Estimates from a network trained on simulations for possibly hypothetical materials:

At the ML-DFT (r2SCAN) level, a Cu3Ag gate on HfO2 (remark: a learned potential made the glass) shows a work of adhesion Wad for rigid separation of 0.9 J/m².
At the ML-DFT (r2SCAN) level, a Co3Be gate on ZrO2 (remark: a learned potential made the glass) shows a work of adhesion Wad for rigid separation of 2.5 J/m².
According to ML-DFT (r2SCAN), a crystalline W3ZrC4 gate on HfO2 (remark: a learned potential made the glass) has a work of adhesion Wad for rigid separation of 1.8 J/m².
According to ML-DFT (r2SCAN), a Co3Fe gate on HfO2 (remark: a learned potential made the glass) has a work of adhesion Wad for rigid separation of 2.1 J/m².
At the ML-DFT (r2SCAN) level, Cu3Tc on amorphous ZrO2 with 4.5 O/nm² between them (remark: a learned potential made the glass) shows a work of adhesion Wad for rigid separation of 2.7 J/m².
At the ML-DFT (r2SCAN) level, Pt3Tl on amorphous HfSiO4 (remark: a learned potential made the glass) shows a work of adhesion Wad for rigid separation of 0.5 J/m².
According to ML-DFT (r2SCAN), a MgNb gate on ZrO2 (remark: a learned potential made the glass) has a work of adhesion Wad for rigid separation of 2.1 J/m².
At the ML-DFT (r2SCAN) level, a crystalline Mo3ZrN4 gate on ZrO2, interfacial oxygen 2 nm⁻² (remark: a learned potential made the glass) shows a work of adhesion Wad for rigid separation of 3.8 J/m².
At the ML-DFT (r2SCAN) level, crystalline ZrWN2 on amorphous HfO2 (remark: a learned potential made the glass) shows a work of adhesion Wad for rigid separation of 1.5 J/m².
At the ML-DFT (r2SCAN) level, a PbIr gate on HfO2 (remark: a learned potential made the glass) shows a work of adhesion Wad for rigid separation of 0.2 J/m².
According to ML-DFT (r2SCAN), a crystalline AgIr gate on Al2O3, interfacial oxygen 4.5 nm⁻² (remark: a learned potential made the glass) has a work of adhesion Wad for rigid separation of 2.0 J/m².
According to ML-DFT (r2SCAN), a crystalline Sc3Zr gate on ZrO2 (remark: a learned potential made the glass) has a work of adhesion Wad for rigid separation of 5.0 J/m².